Task: estimate the ML-r2SCAN+rVV10 result for P-4m2 InGaAs2(100) [zincblende (110)] on F-43m ZnSe(110) (remark: this method failed a lab check).
Answer: work of separation 1.20 J/m²

Q: What does ML-r²SCAN give for Ba2Mg(HAsO4)2(H2AsO4)2 (space group P21/c, #14)?
A: The predicted band gap is 4.69 eV.

Q: What does ML-r2SCAN+rVV10 give for Hg3SnTe2F6 (space group P-3m1)?
A: The hole mass is 2.23 m_e.

Q: What does ML-r2SCAN with HSE06 band edges give for a Zr2Si/BeTe (001) Schottky contact (remark: this method failed a lab check)?
A: The electron barrier is 1.59 eV.

Task: estimate the ML-r²SCAN result for the LiCu4F12 (100) surface (space group Im-3, #204).
Answer: adsorption energy of OOH by r2SCAN 4.39 eV

Task: estimate the ML-r²SCAN result for a crystalline ScTaC2 electrode on a-HfSiO4, interfacial oxygen 2 nm⁻² (remark: a learned potential made the glass; this method failed a lab check).
Answer: effective work function 4.12 eV

Task: estimate the ML-r2SCAN with HSE06 band edges result for a NiBi2/AlGaAs2 (001) Schottky contact (remark: this method failed a lab check).
Answer: electron barrier 1.02 eV

Task: estimate the ML-r²SCAN result for TbIrGa (space group Pnma, #62).
Answer: shear modulus 35.0 GPa

Task: estimate the ML-r²SCAN result for Pd5AsIn2 (space group Pbam).
Answer: phonon-limited resistivity at 300 K 34.1 μΩ cm

Q: What does ML-r²SCAN give for the (110) surface of Rh3Pd4Cu (space group Cmc21)?
A: The surface energy is 1.90 J/m2.

Task: estimate the ML-r2SCAN+rVV10 result for the Fe5As3 (011) surface (space group Pnma, #62).
Answer: work function 4.69 eV

Q: What does ML-r2SCAN and r2SCAN+rVV10 give for ordered MgTe0.5Se0.5 (space group R3m, #160)?
A: The static permittivity is 7.1.

Task: estimate the ML-DD-RSH-CAM result for a V_O center in ZnMoO4 (zinc molybdenum oxide) (space group I-4, #82) (remark: further charges may be stable).
Answer: transition level above valence band (+1/0) 5.22 eV

Task: estimate the ML-r²SCAN result for Sr9La8Al24Zn3Ir2 (space group P-3m1, #164).
Answer: bulk modulus 55 GPa

Q: What does ML-r²SCAN give for the NaPtSi (20-21) surface (space group P63/mmc, #194)?
A: The surface energy is 0.72 J/m2.

Q: What does ML-r2SCAN+rVV10 give for amorphous Hf60Sc25Al15 oxide (remark: a learned potential made the glass)?
A: The formation energy is -3.69 eV/atom.